# A fitted model's guesses for materials that may not exist (not first-principles results)

Formula; Space group; Case; Theory; Remark; Result
Tl₂Ti₅O₁₁; P2₁/m, #11; -; ML-r2SCAN+U; -; G 29.6 GPa
LaMgCoIn₂; I4̄m2, #119; -; ML-r2SCAN; -; ρ(300 K) 55 μΩ·cm
MgYInSe₃; Cmcm, #63; -; ML-r2SCAN+rVV10; -; electron effective mass m* 0.71 m_e
Co–Mo–B–P glass (64 at.% Co, 7 at.% Mo, 9 at.% B and 20 at.% P); -; -; ML-r2SCAN; a learned potential made the glass; gravimetric density 7.98 g/cm^3
Sr₂CaMoO₆ (100); Fm3̄m, #225; from the bulk band edges; ML-HSE06; -; ionization potential (IP) 5.86 eV
Na₄GeO₄; P1̄, #2; T/K = 300; ML-r2SCAN; -; lattice contribution to thermal conductivity in the isotopically pure limit 3.3 W m-1 K-1
BaZrSe₃; Pnma, #62; -; ML-r2SCAN and r2SCAN+rVV10; -; total (electronic + ionic) dielectric constant 43.5
In₀.₆₈₇₅Al₀.₃₁₂₅P/In₀.₁₈₇₅Al₀.₈₁₂₅Sb heterojunction, pseudomorphic on GaSb(001); -; -; ML-HSE06 + SOC; this method failed a lab check; CBO (second layer relative to the first layer) 0.67 eV
MnPt₂Zn (010); Pmmm, #47; -; ML-r2SCAN; -; work function Φ 4.50 eV
La₃ScHf₂; Immm, #71; -; ML-r2SCAN; -; G 23.7 GPa
KTa₀.₇₅Nb₀.₂₅O₃/Ba₀.₅Pb₀.₅Hf₀.₅Ti₀.₅O₃ heterojunction, pseudomorphic on CaSnO₃(001); -; -; an ML model of a dielectric-dependent hybrid + SOC; this method failed a lab check; CBO (second layer relative to the first layer) 0.77 eV
Fe2IrO5; Pbam; (010) surface; ML-r2SCAN; -; ionization potential (IP) 5.70 eV
Mg4ZnCd3Sb4F4; Pmma; -; ML-r2SCAN; -; hole eff. mass 0.35 m_e
InGaP₂(001)–RhPb₂ interface; -; -; ML-r2SCAN; -; interface energy 0.52 J/m^2
KCuMgTe₂ (0001); P3m1, #156; -; ML-r2SCAN; -; ionization potential (IP) 1.95 eV
amorphous Zr₀.₅₃Y₀.₃K₀.₁₇Ox; -; -; ML-r2SCAN with HSE06's shift; "a learned potential made the glass; this method failed a lab check"; predicted Tauc band gap 5.23 eV
TiV₃Se₈; R3̄m, #166; neutral vanadium monovacancy, under vanadium-rich conditions; ML-r2SCAN+rVV10; -; E_form 3.99 eV
Au(111) in contact with Sr-terminated SrHfO₃(101); -; -; ML-r2SCAN+rVV10; this method failed a lab check; interfacial cleavage energy 0.85 J/m^2
ScBO₃; R3̄c, #167; N on the O site; ML-HSE06; further charges may be stable; (1-/0) defect level above the top of the valence band 2.86 eV
Cd0.5625Mg0.4375Se0.75Te0.25/CdSe on Al0.125Ga0.875Sb(110); -; -; ML-HSE06 + SOC; this method failed a lab check; VBO (first layer relative to the second layer) 0.07 eV
Sc₂Mn₄Zn₃N₃; C2/c, #15; -; ML-r2SCAN; -; E_form -0.78 eV per atom
Mo(110) in contact with diamond-structured C(001); -; -; ML-r2SCAN+rVV10 with HSE06 band edges; -; n-type barrier height 4.25 eV
Zn0.875Mg0.125S0.4375Se0.5625/CdS0.8125Se0.1875 on Ge(110); -; -; ML-HSE06 + SOC; this method failed a lab check; VBO (first layer relative to the second layer) -0.03 eV
amorphous Nb₀.₆₉Hf₀.₃₁Ox; -; -; ML-r2SCAN with HSE06's shift; "a learned potential made the glass; this method failed a lab check"; predicted Tauc band gap 4.25 eV